Estimated by a model fitted to DFT

Calculations on Ni3Ge(110) covered by Cu6Sn5(100) with ML-r2SCAN+rVV10 yield a W_sep of 3.3 J/m^2.
With ML-r2SCAN+rVV10, we obtain for SnS2(0001) covered by CsICl2(01-12) a W_sep of 0.1 J/m^2.
With ML-r2SCAN+rVV10, we obtain for Pm-3m ZrRh3(100) on Pnnm InS(100) (remark: this method failed a lab check: work of separation) a W_sep of 2.4 J/m^2.
With ML-r2SCAN+rVV10, we obtain for HgCdTe2(100) [zincblende (110)] covered by LuRh2(110) (remark: this method failed a lab check: work of separation) a W_sep of 2.1 J/m^2.
Calculations on NbRu(110) covered by ScAl3(100) with ML-r2SCAN+rVV10 yield a W_sep of 4 J/m^2.
With ML-r2SCAN+rVV10, we obtain for Bi2Te3(0001) covered by Hf(10-11) (remark: this method failed a lab check: work of separation) a W_sep of 2.1 J/m^2.
With ML-r2SCAN+rVV10, we obtain for Ho(0001) covered by W5Si3(110) a W_sep of 3.7 J/m^2.
Calculations on Si(111) covered by NbAs2(001) with ML-r2SCAN+rVV10 (remark: this method failed a lab check: work of separation) yield a W_sep of 2.7 J/m^2.
With ML-r2SCAN+rVV10, we obtain for P6/mmm ZrB2(10-11) on F-43m AlP(110) (remark: this method failed a lab check: work of separation) a W_sep of 1.9 J/m^2.
Calculations on Ca(001) on top of GaN(10−10) (wurtzite type) with ML-r2SCAN+rVV10 (remark: this method failed its lab check) yield a W_sep of 2 J/m^2.
Calculations on RbErO2(10-14) covered by Na2O(111) with ML-r2SCAN+rVV10 yield a W_sep of 0.6 J/m^2.
Calculations on TiSi2(111) [Fddd] covered by Na(110) with ML-r2SCAN+rVV10 yield a W_sep of 1.2 J/m^2.
With ML-r2SCAN+rVV10, we obtain for LuPO4(110) covered by Hf3AlN(001) (remark: this method failed a lab check: work of separation) a W_sep of 1.1 J/m^2.
With ML-r2SCAN+rVV10, we obtain for P6/mmm TaB2(10-11) on Pm-3m LuMg(111) a W_sep of 2.6 J/m^2.
With ML-r2SCAN+rVV10, we obtain for P63mc AlN(10-10) on P2/c Lu2WO6(100) a W_sep of 1.8 J/m^2.
With ML-r2SCAN+rVV10, we obtain for Ca3SnO(100) covered by Li(100) (remark: this method failed a lab check: work of separation) a W_sep of 0.9 J/m^2.
With ML-r2SCAN+rVV10, we obtain for CuBS2(110) covered by Pd(100) (remark: this method failed a lab check: work of separation) a W_sep of 1.7 J/m^2.
Calculations on P-3m1 ZrS2(0001) on Fm-3m PbSe(111) with ML-r2SCAN+rVV10 yield a W_sep of 0.3 J/m^2.
With ML-r2SCAN+rVV10, we obtain for Sc5Ge3(0001) covered by PtIn2(111) a W_sep of 2.7 J/m^2.
Calculations on YAg(110) covered by Ni2Si(001) with ML-r2SCAN+rVV10 yield a W_sep of 3.9 J/m^2.
Calculations on RuB2(100) covered by FePt(101) with ML-r2SCAN+rVV10 yield a W_sep of 3.9 J/m^2.
Calculations on In4Se3(010) covered by Al(111) with ML-r2SCAN+rVV10 (remark: this method failed a lab check: work of separation) yield a W_sep of 0.4 J/m^2.
With ML-r2SCAN+rVV10, we obtain for TiS2(0001) covered by CdTe(111)B a W_sep of 0.4 J/m^2.
Calculations on La(001) on KTaO3(110) (cubic perovskite structure) with ML-r2SCAN+rVV10 (remark: this method failed a lab check: a work of adhesion's change between two substrates) yield a W_sep of 1.7 J/m^2.
Calculations on La2O2S(01-11) covered by HfTe3(001) with ML-r2SCAN+rVV10 (remark: this method failed a lab check: work of separation) yield a W_sep of 0.5 J/m^2.
Calculations on Ti(0001) on top of GaN(10−10) (wurtzite type) with ML-r2SCAN+rVV10 (remark: this method failed its lab check) yield a W_sep of 3.4 J/m^2.
With ML-r2SCAN+rVV10, we obtain for InF3(01-12) covered by NiSb(10-10) (remark: this method failed a lab check: work of separation) a W_sep of 0.6 J/m^2.
With ML-r2SCAN+rVV10, we obtain for TiN(001) on top of OsO2(101) (rutile type) (remark: this method has passed no lab check, and failed one on pairs that react) a W_sep of 2.6 J/m^2.
With ML-r2SCAN+rVV10, we obtain for Sb2Se3(101) covered by UO3(110) a W_sep of 0.4 J/m^2.
Calculations on CuInTe2(110) covered by K2S(110) with ML-r2SCAN+rVV10 yield a W_sep of 0.6 J/m^2.
Calculations on Fm-3m KH(100) on Fdd2 Sr3P4(100) with ML-r2SCAN+rVV10 yield a W_sep of 0.4 J/m^2.
With ML-r2SCAN+rVV10, we obtain for Pm-3m TbHg(100) on R-3c LaAlO3(10-14) (remark: this method failed a lab check: work of separation) a W_sep of 2 J/m^2.